compound  theory  remark  formation energy relative to the pure elements [eV atom⁻¹]
amorphous Si₀.₈₇Mg₀.₁₃Ox  ML-r2SCAN+rVV10  a learned potential made the glass  -2.96
amorphous Zn₀.₄₆Se₀.₂₉Te₀.₂₅  ML-r2SCAN+rVV10  a learned potential made the glass  -0.53
amorphous Ga₀.₄₈Si₀.₂₈Ge₀.₂₄O₁.₇₆  ML-r2SCAN+rVV10  a learned potential made the glass  -2.18
amorphous Sn₀.₆₁Hf₀.₂In₀.₁₂Zn₀.₀₇O₁.₈₇  ML-r2SCAN+rVV10  a learned potential made the glass  -2.15
amorphous Nb60Ti35Cu5 oxide  ML-r2SCAN+rVV10  a learned potential made the glass  -2.95
amorphous Sb26P10Se54S10  ML-r2SCAN+rVV10  a learned potential made the glass  -0.13
amorphous Al53B38Bi9 oxide  ML-r2SCAN+rVV10  a learned potential made the glass  -2.78
amorphous boron phosphorus silicon hafnium oxynitride (B₀.₃P₀.₂₉Si₀.₂₅Hf₀.₁₆O₁.₂₃₇N₀.₅₀₅)  ML-r2SCAN+rVV10  a learned potential made the glass  -2.26
amorphous Ni₀.₇₄Te₀.₂₆  ML-r2SCAN meta-GGA  a learned potential made the glass  0.00
amorphous Si₀.₄₆Ga₀.₂₅Hf₀.₁₈Sn₀.₁₁O₁.₈₈  ML-r2SCAN+rVV10  a learned potential made the glass  -2.70
amorphous Ga₀.₅₅Ti₀.₂₉W₀.₁₆O₁.₈₉  ML-r2SCAN+rVV10  a learned potential made the glass  -2.41
amorphous Ti₀.₆₈Sr₀.₃₂O₁.₆₈  ML-r2SCAN+rVV10  a learned potential made the glass  -3.38
amorphous Sb₀.₅₇Ga₀.₂₂Se₀.₂₁  ML-r2SCAN+rVV10  a learned potential made the glass  -0.10
amorphous aluminum silicon boron oxynitride (Al₀.₄Si₀.₃₅B₀.₂₅O₀.₆₇N₀.₆₇)  ML-r2SCAN+rVV10  a learned potential made the glass  -1.97
amorphous Y₀.₅Ta₀.₅O₂  ML-r2SCAN+rVV10  a learned potential made the glass  -3.47
amorphous Sb₀.₅₄As₀.₂₄Te₀.₂₂  ML-r2SCAN+rVV10  a learned potential made the glass  0.09
amorphous La₀.₃₄Mg₀.₃₃Al₀.₂₄Ti₀.₀₉O₁.₃₈  ML-r2SCAN+rVV10  a learned potential made the glass  -3.32
amorphous Te₀.₉₃B₀.₀₇ (2.503 g/cm3)  ML-r2SCAN+rVV10  a learned potential made the glass  0.25
amorphous Te₀.₄₈S₀.₄₆Ge₀.₀₆  ML-r2SCAN+rVV10  a learned potential made the glass  0.08
amorphous Al₀.₄₁Hf₀.₂₉Sr₀.₂₅Nb₀.₀₅O₁.₅₇  ML-r2SCAN+rVV10  a learned potential made the glass  -3.40
amorphous Ge₀.₃₅Se₀.₂₈S₀.₂₄Sb₀.₁₃  ML-r2SCAN+rVV10  a learned potential made the glass  -0.15
amorphous silicon boron hafnium oxynitride (Si₀.₇₃B₀.₁₆Hf₀.₁₁O₁.₃₉₆N₀.₃₄₉)  ML-r2SCAN+rVV10  a learned potential made the glass  -2.53
amorphous Zr₀.₉₆Mg₀.₀₄Ox  ML-r2SCAN+rVV10  a learned potential made the glass  -3.65
amorphous As12Ge12P76  ML-r2SCAN+rVV10  a learned potential made the glass  0.04
amorphous Zr55Na30Cu15 oxide  ML-r2SCAN+rVV10  a learned potential made the glass  -3.05
amorphous Si-C-N-B (28 at.% C, 16 at.% N and 14 at.% B, balance Si, 2.341 g/cm3)  ML-r2SCAN+rVV10  a learned potential made the glass  -0.04
amorphous H₀.₇₉Si₀.₁₁Ti₀.₁  ML-r2SCAN meta-GGA  a learned potential made the glass  -0.44
amorphous Hf₀.₆₅Lu₀.₃₁Ti₀.₀₄O₁.₈₅  ML-r2SCAN+rVV10  a learned potential made the glass  -3.74
amorphous Ta77Ca23 oxide  ML-r2SCAN+rVV10  a learned potential made the glass  -3.13
Fe₀.₇₃Y₀.₁₇B₀.₁ glass  ML-r2SCAN meta-GGA  a learned potential made the glass  0.09
amorphous Ge₀.₄₃Si₀.₃₆La₀.₂₁O₁.₉  ML-r2SCAN+rVV10  a learned potential made the glass  -2.60
amorphous Ba72Ta28 oxide  ML-r2SCAN+rVV10  a learned potential made the glass  -3.16